A fitted model's guesses for known or invented materials (not first-principles results).

formula & space group & system & method & remark & (0/−) level relative to the valence band maximum [eV] \\
\hline
In₂Ba₄Te₂Se₅ & #127 & substitutional nitrogen impurity at the tellurium site (NTe) & ML-HSE06 & further charges may be stable & 1.3 \\
Bi₂Sr₂O₅ & #11 & substitutional boron impurity at the oxygen site (BO) & ML-r2SCAN with HSE06 band edges & further charges may be stable & 2.7 \\
indium monosulfide (InS) & #58 & sulfur vacancy defect (VS) & ML-HSE06 & further charges may be stable & 1.8 \\
silver tetrafluoroaurate (AgAuF₄) & #140 & substitutional sulfur impurity at the fluorine site (SF) & ML-r2SCAN with HSE06 band edges & further charges may be stable & 1.9 \\
RaPO₃F & #14 & substitutional nitrogen impurity at the oxygen site (NO) & ML-HSE06 & further charges may be stable & 2.6 \\
NiLiRbOF₂ & #129 & fluorine interstitial (Fᵢ) & ML-HSE06 & further charges may be stable & 1.2 \\
GaTeBr & Pnnm & Ga vacancy & ML-r2SCAN+rVV10 with HSE06 band edges & further charges may be stable & 1.0 \\
W₂MoSe₂S₄ & #187 & substitutional oxygen impurity at the sulfur site (OS) & ML-HSE06 & further charges may be stable & 1.4 \\
Zn2SnSiP4 & I-4 & Hf on Zn's site & ML-r2SCAN with HSE06 band edges & further charges may be stable & 1.9 \\
Cs₂OHBr & #12 & bromine vacancy defect (VBr) & ML-HSE06 & further charges may be stable & 5.1 \\
Al₅As₃S₃ & #25 & substitutional platinum impurity at the aluminum site (PtAl) & ML-r2SCAN with HSE06 band edges & further charges may be stable & 1.1 \\
Sn7GeO16 & P1 & Ge vacancy & ML-HSE06 & further charges may be stable & 2.0 \\
zinc-blende magnesium sulfide & - & substitutional nickel impurity at the magnesium site (NiMg) & ML-HSE06 & further charges may be stable & 3.2 \\
NpSc₂Na₂S₆ & #12 & sodium antisite on the sulfur site (NaS) & ML-HSE06 & further charges may be stable & 2.5 \\
Ag2CdSiTeSe3 & Cm & Sb on Te's site & ML-r2SCAN+rVV10 with HSE06 band edges & further charges may be stable & 0.7 \\
Au₂SrO₄ & #88 & oxygen vacancy defect (VO) & ML-HSE06 & further charges may be stable & 2.5 \\
Rb2PtTe2 & Immm & Sr on Rb's site & ML-HSE06 & further charges may be stable & 1.7 \\
Bi₂Ca₆S₉ & #162 & calcium vacancy defect (VCa) & ML-HSE06 & further charges may be stable & 0.2 \\
HgAg₂SiSe₄ & #31 & silver antisite on the mercury site (AgHg) & ML-DD-RSH-CAM & further charges may be stable & 0.1 \\
GaIn₅S₆ & #6 & indium vacancy defect (VIn) & ML-DD-RSH-CAM & further charges may be stable & 0.5 \\
S & P3121 & P on S's site & ML-r2SCAN+rVV10 with HSE06 band edges & further charges may be stable & 1.4 \\
germanium disulfide (GeS₂) & #14 & substitutional gallium impurity at the germanium site (GaGe) & ML-r2SCAN+rVV10 with HSE06 band edges & further charges may be stable & 1.0 \\
BaSbO₂Cl & #63 & substitutional carbon impurity at the oxygen site (CO) & ML-HSE06 & further charges may be stable & 2.1 \\
Be₂AgBTe₄ & #121 & substitutional lithium impurity at the boron site (LiB) & ML-HSE06 & further charges may be stable & 0.1 \\
FeSeS₄ & #38 & sulfur antisite on the iron site (SFe) & ML-r2SCAN+rVV10 with HSE06 band edges & further charges may be stable & 0.9 \\
ordered In₀.₅Al₀.₅N & #33 & substitutional magnesium impurity at the aluminum site (MgAl) & ML-r2SCAN with HSE06 band edges & further charges may be stable & 0.7 \\
MgGe₂O₅ & #2 & substitutional cobalt impurity at the germanium site (CoGe) & ML-HSE06 & further charges may be stable & 1.7 \\
ZnMg₂P₂ & #156 & substitutional carbon impurity at the zinc site (CZn) & ML-HSE06 & further charges may be stable & 1.2 \\
Na₂MnI₆O₁₈ & #143 & substitutional carbon impurity at the oxygen site (CO) & ML-r2SCAN with HSE06 band edges & further charges may be stable & 2.8 \\
TeSe & #1 & substitutional bromine impurity at the selenium site (BrSe) & ML-r2SCAN+rVV10 with HSE06 band edges & further charges may be stable & 0.8 \\
PaFr₃F₈ & #139 & substitutional oxygen impurity at the fluorine site (OF) & ML-HSE06 & further charges may be stable & 3.6 \\
gallium(II) sulfide (GaS) & #187 & substitutional nitrogen impurity at the sulfur site (NS) & ML-HSE06 & further charges may be stable & 0.5 \\